1. TmBiTe3 (space group R-3m, #166): ML-HSE06 (remark: 4f levels left out) estimated energy gap 1.38 eV